Neural-network predictions for materials that may not exist (not first-principles results):

[ML-r2SCAN+rVV10] Zn2As2Te6 [R-3, #148], (3-2-12) slab, from the bulk band edges: ionisation energy = 5.20 eV
[ML-r2SCAN with HSE06 band edges] Zr2WO4(PO4)2 [Pbcn], F on O's site, in the growth that favours it most (remark: further charges may be stable): formation energy for EF in the middle of the band gap = 0.48 eV
[ML-r²SCAN] crystalline Ti3TaC4/a-SiO2 stack (remark: a learned potential made the glass): work of separation W_sep without relaxation = 0.73 J/m²
[ML-r2SCAN+rVV10] Fm-3m NbC(100)/Pm-3m BaZrO3(100) interface (remark: this method failed a lab check): ideal work of separation = 1.72 J/m²